Within ML-r2SCAN+rVV10 shifted to the HSE06 gap, cubic Fr2LiGdCl6 (francium lithium gadolinium chloride) in No. 225 is found to have a predicted blueshift of the absorption onset from the bandgap of 0.120 eV.

Within ML-r2SCAN+rVV10 shifted to the HSE06 gap, trigonal K2AgRhBr6 (potassium silver rhodium bromide) in No. 164 is found to have a predicted blueshift of the absorption onset from the bandgap of 0.278 eV.

Within ML-r2SCAN shifted to the HSE06 gap, monoclinic Na2Sn(OH)6 in No. 14 is found to have a predicted blueshift of the absorption onset from the bandgap of 0.175 eV.

BiIn2Cl6 in C2 was studied in ML-r2SCAN+U+rVV10 shifted to the HSE06 gap, where its predicted blueshift of the absorption onset from the bandgap equals 0.155 eV.

Within ML-r2SCAN+rVV10 shifted to the HSE06 gap, TlBiBr6 in Cc is found to have a predicted blueshift of the absorption onset from the bandgap of 0.181 eV.

NaNiRhF6 in P-31c was studied in ML-r2SCAN shifted to the HSE06 gap, where its predicted blueshift of the absorption onset from the bandgap equals 0.037 eV.

Within ML-r2SCAN+rVV10 shifted to the HSE06 gap, monoclinic NTe in No. 5 is found to have a predicted blueshift of the absorption onset from the bandgap of 0.329 eV.

Sr3Zn5F16 in P21 was studied in ML-r2SCAN shifted to the HSE06 gap, where its predicted blueshift of the absorption onset from the bandgap equals 0.964 eV.

tetragonal RbNaSe (rubidium sodium selenide) in No. 129 was studied in ML-r2SCAN shifted to the HSE06 gap, where its predicted blueshift of the absorption onset from the bandgap equals 0.078 eV.

Within ML-r2SCAN shifted to the HSE06 gap, monoclinic BaCaHfO4 (barium calcium hafnium oxide) in No. 11 is found to have a predicted blueshift of the absorption onset from the bandgap of 0.481 eV.

Within ML-r2SCAN shifted to the HSE06 gap, tetragonal ordered Ca0.5Sr0.5O in No. 141 is found to have a predicted blueshift of the absorption onset from the bandgap of 0.116 eV.

orthorhombic Ba2Bi2O2S3 in No. 38 was studied in ML-r2SCAN shifted to the HSE06 gap with spin–orbit coupling, where its predicted blueshift of the absorption onset from the bandgap equals 0.061 eV.

Within ML-r2SCAN+rVV10 shifted to the HSE06 gap, monoclinic K2PuCl6 (potassium plutonium chloride) in No. 12 is found to have a predicted blueshift of the absorption onset from the bandgap of 0.180 eV.

Within ML-r2SCAN shifted to the HSE06 gap, monoclinic CaAgScSe3 (calcium silver scandium selenide) in No. 11 is found to have a predicted blueshift of the absorption onset from the bandgap of 0.658 eV.

Within ML-r2SCAN shifted to the HSE06 gap, YNd(AsO4)2 in I-4m2 (remark: 4f levels left out) is found to have a predicted blueshift of the absorption onset from the bandgap of 0.383 eV.

Within ML-r2SCAN shifted to the HSE06 gap, monoclinic SrIn2Se4 (strontium indium selenide) in No. 9 is found to have a predicted blueshift of the absorption onset from the bandgap of 0.098 eV.

Within ML-r2SCAN+U shifted to the HSE06 gap, monoclinic CrNb2O6 (chromium niobium oxide) in No. 12 is found to have a predicted blueshift of the absorption onset from the bandgap of 0.123 eV.

Within ML-r2SCAN+U shifted to the HSE06 gap, orthorhombic RbCoF3 (rubidium cobalt fluoride) in No. 60 is found to have a predicted blueshift of the absorption onset from the bandgap of 0.692 eV.

Within ML-r2SCAN+rVV10 shifted to the HSE06 gap, Ca2MnTe3 in P4/mbm is found to have a predicted blueshift of the absorption onset from the bandgap of 0.578 eV.

Within ML-r2SCAN shifted to the HSE06 gap, Cs3ZnInSn3 in P21/m is found to have a predicted blueshift of the absorption onset from the bandgap of 0.126 eV.

Rb3Li4Np2Tl3Br18 in P-3m1 was studied in ML-r2SCAN+rVV10 shifted to the HSE06 gap, where its predicted blueshift of the absorption onset from the bandgap equals 0.678 eV.

orthorhombic LaAuO3 (lanthanum gold oxide) in No. 57 was studied in ML-r2SCAN shifted to the HSE06 gap, where its predicted blueshift of the absorption onset from the bandgap equals 0.154 eV.

monoclinic AgCuRe2O8 (silver copper rhenium oxide) in No. 12 was studied in ML-r2SCAN+rVV10 shifted to the HSE06 gap, where its predicted blueshift of the absorption onset from the bandgap equals 0.101 eV.

Within ML-r2SCAN+rVV10 shifted to the HSE06 gap, triclinic C18H12Cl2N2O in No. 2 is found to have a predicted blueshift of the absorption onset from the bandgap of 0.059 eV.